Properties predicted by machine learning for possibly hypothetical materials.

At the ML-HSE06 hybrid DFT level, ordered Na0.5Li0.5TlW2O8 (Pca21) shows an optical dielectric constant of 4.56.

According to ML-r2SCAN meta-GGA, the interface between TiS and ZnO (10-10) has an interfacial energy of -1.32 J m⁻².

According to ML-r²SCAN+rVV10 with HSE06 band edges, P-6m2 NbN(10-11) on Pm-3m ErGaO3(110) (remark: this method failed a lab check; 4f levels left out) has an n-type Schottky barrier height of 0.89 eV.

At the ML-r²SCAN+rVV10 with HSE06 band edges level, the KErS2 (0001) (R-3m)/RuP2 (010) (Pnnm) interface (remark: 4f levels left out) shows a VBO (KErS2 relative to RuP2) of 0.90 eV.

According to ML-HSE06 + SOC, InPSb (Sb content 12.5%)/InAlAs (In content 56.25%) on InP(001) (remark: this method failed a lab check) has a VBO (InP0.875Sb0.125 relative to In0.5625Al0.4375As) of 0.14 eV.

At the ML-r²SCAN+rVV10 level, LaBiO2Te (Cmcm) (remark: without LO-TO splitting) shows a highest phonon wavenumber at q = 0 (without LO–TO splitting) of 481 cm^-1.

At the ML-r2SCAN meta-GGA level, Al2O3 covered by largely disordered TiZr, interfacial oxygen 4.5 nm⁻² (remark: a learned potential made the glass) shows an unrelaxed work of separation of 3.15 J m⁻².

At the ML-r²SCAN+rVV10 level, monolayer ZrS3 on TaS2 shows an unrelaxed work of separation W_sep of 0.28 J m⁻².

According to ML-r²SCAN with hybrid band edges, amorphous Hf0.6Ba0.4O1.6 on GaN (remark: a learned potential made the glass; this method failed a lab check) has a CBO (Hf0.6Ba0.4O1.6 relative to GaN) of 1.87 eV.

At the ML-r2SCAN meta-GGA level, CsPH4 (Cmcm) shows an estimated bandgap energy of 2.67 eV.

At the ML-r²SCAN+rVV10 with HSE06 band edges level, the Sc2O3 (100) (Ia-3)/InP (110) (F-43m) interface shows a VBO (Sc2O3 relative to InP) of -2.41 eV.

At the ML-HSE06 on a learned potential's paths level, interstitial lithium (Li_i) diffusion in LiZnFeF6 (lithium zinc iron fluoride) (P321) (ion charge: 1, path: the easiest) shows a barrier height for migration of 0.30 eV.